Estimates, from a fitted model

ML-estimated bulk modulus [GPa]:
Hf3N8 190
Si₀.₉₁Sn₀.₀₉ (Fd3̄m) 90
Zn0.04Cd2.96P2 65
Cu₂Ge₂WS₈ 30
Fe₀.₇Mg₁.₃SiO₄ 140
GeSb12Ru4 100
F₂ 4.0
La2CeIn7 61